The following values are all machine-learning estimates of the named functional's results, rather than calculations or measurements. Some random noise has been added.

Note on the TiAl(101)/polar orthorhombic hafnia-type HfO2(110) stack with O at 12.3 atoms per nm² between the layers (remark: not checked against measurements): interfacial work of separation (both surfaces relaxed, impurity retained by the one that binds it more strongly) with surrogate r2SCAN is 1.5 J/m2.
In this work, the pairing energy (isolated neutral defects minus neutral pair, positive if bound) for an interstitial Cr atom paired with Cd substituting for Ge at nearest-neighbour distance in SiGe, ordered as zinc blende (the real alloy is random) at the surrogate HSE06 level is about 1.9 eV.
Here the binding energy (separated minus paired, all defects neutral) for a complex of the Sb-on-O substitution and the Si-on-O substitution at nearest-neighbour separation in θ-Al2O3 is given by surrogate HSE06 as 0.3 eV.
For the defect-pair binding energy (all species neutral, positive for attraction) of a pair of adjacent defects in Ge (Fd-3m) comprising interstitial H and the Te-on-Ge substitution, surrogate HSE06 yields 0.78 eV.
